formula, symmetry, functional, mh* [m_e]
Ti₄V₃SbO₁₈, No. 99, ML-r2SCAN meta-GGA, 2.41